These calculated values have been blurred a little, so none is exact

monoclinic HfO2 in P21/c, no. 14, nearest-neighbor O_i–O_i pair by approximate DFT-HSE06 → binding energy (positive if they attract) (O_i(0) + O_i(+1) → O_i–O_i(+1)) 0.12 eV
4H-SiC in P63mc, no. 186, nearest-neighbor F_i–V_Si pair by approximate DFT-HSE06 (remark: v_Si–F_i(+1) can rearrange into a lower defect; v_Si–F_i can rearrange into a lower defect; v_Si can rearrange into a lower defect) → binding energy (positive if they attract) (v_Si(0) + F_i(+1) → v_Si–F_i(+1)) 3.81 eV
wurtzite GaN, nearest-neighbor Si_Ga–Mg_Ga pair by approximate DFT-HSE06 → binding energy (positive if they attract) (Fermi level at the valence band's top) 0.59 eV
diamond-cubic Ge in Fd-3m, N on Ge's site next to P on Ge's site by approximate DFT-HSE06 → binding energy (positive if they attract) (N_Ge(-1) + P_Ge(+1) → N_Ge–P_Ge(0)) 1.02 eV
diamond cubic Si in Fd-3m, P on Si's site next to Zn on Si's site by approximate DFT-HSE06 → binding energy (positive if they attract) (P_Si(+1) + Zn_Si(-2) → P_Si–Zn_Si(-1)) 1.35 eV
monoclinic ZrO2 in P21/c, Mg on Zr's site next to interstitial H by approximate DFT-HSE06 (remark: the host may rearrange around Mg_Zr–H_i(+1)) → binding energy (positive if they attract) (Mg_Zr(0) + H_i(+1) → Mg_Zr–H_i(+1)) 0.32 eV
zinc-blende GaAs, nearest-neighbor V_As–Ga_As pair by approximate DFT-HSE06 (remark: Ga_As–v_As can rearrange into a lower defect; v_As can rearrange into a lower defect) → binding energy (positive if they attract) (between neutral defects) 0.93 eV